Output of a DFT surrogate for known or invented materials (not simulated directly):

| formula | symmetry | case | functional | remark | result |
|---|---|---|---|---|---|
| Al0.8125Ga0.1875As/AlP, coherently strained to (110)-oriented GaAs0.8125P0.1875 | - | - | ML-HSE06 with spin–orbit coupling | this method failed a lab check | valence-band edge of Al0.8125Ga0.1875As above that of AlP 0.58 eV |
| ZnCr2TiO6 | #146 | - | ML-r2SCAN+U and HSE06 | - | high-frequency dielectric constant 5.19 |
| Cs2ZnPo2 | Ibam | - | ML-r2SCAN+rVV10 | - | electron effective mass 0.230 m_0 |
| ScAlCO | P63mc | Si on Al's site | ML-r2SCAN with HSE06 band edges | further charges may be stable | (0/1+) donor level above the valence band 2.19 eV |
| Al5O6 | #12 | - | ML-DFT-r2SCAN | - | E_form -2.86 eV/atom |
| CuZn/GaAs(001) interface | - | - | ML-DFT-r2SCAN | - | interfacial energy 1.03 J/m2 |
| Ra(100)/Ba2TiSi2O8(100) contact | - | - | ML-r2SCAN+rVV10 with HSE06 band edges | this method failed a lab check | barrier height ΦBn 0.71 eV |
| Al2VO5 | Fddd | - | ML-r2SCAN+U | - | compression modulus 211 GPa |
| Mg4As2O9 | #165 | - | ML-r2SCAN+U | - | compression modulus 167 GPa |
| Ir | #225 | dilute Mg impurity | ML-DFT-r2SCAN | - | enthalpy of solution from the pure element -0.77 eV |
| LaMnZn11 | #12 | - | ML-DFT-r2SCAN | - | compression modulus 85 GPa |
| TiZn | I41md | (001) surface | ML-DFT-r2SCAN | - | E_surf 1.85 J/m2 |